Output of a DFT surrogate (not first-principles results)

ML-r2SCAN run on Pa₂Ni₉P (R3m) (remark: probably metallic, and in good metals electrons carry most of the heat) finished: minimum lattice thermal conductivity = 1.0 W/(m K)